crystal & theory & unrelaxed work of adhesion [J m⁻²] \\
\hline
monolayer MoSSe (Se side down) on Zr(0001) & ML-r2SCAN+rVV10 & 2.10 \\
monolayer Bi2Se3 on Ta2Se & ML-r2SCAN+rVV10 & 0.33 \\
monolayer arsenene on an IrO$_2$(110) electrode & ML-r2SCAN+rVV10 & 2.10 \\
monolayer BiOCl on an Au(100) electrode & ML-r2SCAN+rVV10 & 0.40 \\
monolayer MoSe2 on RhTe2 & ML-r2SCAN+rVV10 & 0.33 \\
monolayer ZrSe$_2$ on an AuAl$_2$(111) electrode & ML-r2SCAN+rVV10 & 0.85 \\
monolayer ZrS$_2$ on a Mo(111) electrode & ML-r2SCAN+rVV10 & 2.56 \\
monolayer PtTe$_2$ on a VSe$_2$ electrode & ML-r2SCAN+rVV10 & 0.32 \\
monolayer HfSe$_2$ on a Cd(10$\bar{1}$0) electrode & ML-r2SCAN+rVV10 & 0.43 \\
monolayer GaTe on Cd(0001) & ML-r2SCAN+rVV10 & 0.35 \\
monolayer GaTe on AuAl2(111) & ML-r2SCAN+rVV10 & 0.44 \\
monolayer arsenene on an Au(110) electrode & ML-r2SCAN+rVV10 & 1.00 \\
monolayer SnSe on Cu(110) & ML-r2SCAN+rVV10 & 1.56 \\
monolayer PtTe$_2$ on an Y(10$\bar{1}$0) electrode & ML-r2SCAN+rVV10 & 2.87 \\
monolayer SnSe on a Co(0001) electrode & ML-r2SCAN+rVV10 & 2.30 \\
monolayer PtSe2 on TiN(100) & ML-r2SCAN+rVV10 & 1.02 \\
monolayer GeS on a Mg(10$\bar{1}$0) electrode & ML-r2SCAN+rVV10 & 0.78 \\
monolayer GaTe on NiSi2(110) & ML-r2SCAN+rVV10 & 0.34 \\
monolayer SnS on a Zn(10$\bar{1}$0) electrode & ML-r2SCAN+rVV10 & 0.52 \\
monolayer PdSe2 on Ir(110) & ML-r2SCAN+rVV10 & 3.27 \\
monolayer arsenene on a Zr(0001) electrode & ML-r2SCAN+rVV10 & 4.05 \\
monolayer BiOI on a CoSi$_2$(110) electrode & ML-r2SCAN+rVV10 & 0.32 \\
monolayer PdS$_2$ on a Ga(010) electrode & ML-r2SCAN+rVV10 & 1.29 \\
monolayer MoSSe (S side down) on a Td-MoTe$_2$ electrode & ML-r2SCAN+rVV10 & 0.28 \\
monolayer GaTe on IrO2(110) & ML-r2SCAN+rVV10 & 0.65 \\
monolayer InSe on Mo(110) & ML-r2SCAN+rVV10 & 4.13 \\
monolayer GeS on a RuO$_2$(110) electrode & ML-r2SCAN+rVV10 & 2.06 \\
monolayer ZrS2 on Ir(111) & ML-r2SCAN+rVV10 & 1.67 \\
monolayer SnSe$_2$ on a HfSiS electrode & ML-r2SCAN+rVV10 & 0.26 \\
monolayer ZrNCl on a VN(100) electrode & ML-r2SCAN+rVV10 & 0.54 \\
monolayer ZrS$_2$ on a VN(100) electrode & ML-r2SCAN+rVV10 & 0.86 \\
monolayer TiS3 on Pd(110) & ML-r2SCAN+rVV10 & 1.84 \\